Sr₃Mo on an a-Al₂O₃ substrate / ML-r2SCAN meta-GGA (remark: a learned potential made the glass) / unrelaxed work of separation: 2.56 J m⁻²
LaPt2Al3 (C2/m), (010) surface / ML-RPBE / RPBE-calculated nitrogen adsorption energy ΔE_N*: -1.39 eV
BaGe/AlN(0001) Schottky junction / ML-r²SCAN with HSE06 band edges (remark: this method failed a lab check) / Schottky barrier height for electrons: 1.57 eV
YMnGa (P-62m) / ML-r²SCAN, quasi-harmonic to first order / α_V/3 at room temperature (r2SCAN): 13.3 10⁻⁶/K
NbGe (P213), (201) surface / ML-BEEF-vdW, on RPBE's structures / energy of adsorption E_ad of hydrogen at the BEEF-vdW level: -0.32 eV
C8H16N4O2 (P21/c), (10-2) surface / ML-r²SCAN+rVV10 / surface energy: 0.16 J m⁻²
La4Co5Ni15Ge8 (Immm) / ML-r2SCAN meta-GGA / predicted energy gap: 0.00 eV
trigonal La₃HgHf₃PO₁₄ (P3₁21) / ML-HSE06 hybrid DFT / predicted energy gap: 3.79 eV
amorphous Fe87Hf13 oxide / ML-r²SCAN with HSE06's shift (remark: a learned potential made the glass; this method failed a lab check) / predicted Tauc gap: 3.90 eV
AlAs0.875P0.125/AlAs on GaAs(110) / ML-HSE06 with spin–orbit coupling (remark: this method failed a lab check) / VBO (first layer relative to the second layer): -0.05 eV
amorphous SiO₂/HfO₂ interface with 10.9×10¹⁴ zirconium atoms per cm² added as an oxide layer / ML-r2SCAN meta-GGA (remark: a learned potential made the glass; this method failed a lab check; the HfO2 is largely crystalline) / V_th shift: -0.091 V
tetragonal Pu₂O₂BrI (P4mm) / ML-r²SCAN+rVV10 / effective mass (holes): 19.3 m_0
Fe2O(VO4) (I41/amd), (100) surface / ML-r2SCAN meta-GGA / surface energy: 0.73 J m⁻²
KGdO2 (C2/c), (001) surface, from the bulk band edges / ML-r2SCAN meta-GGA / ionization potential (IP): 3.58 eV
LiCl(100) on top of CuInS₂(110) / ML-r²SCAN+rVV10 with HSE06 band edges / VBO (film relative to the substrate): -2.92 eV
FeCo14Y (Cmmm) / ML-r2SCAN meta-GGA / Drude plasma frequency: 4.43 eV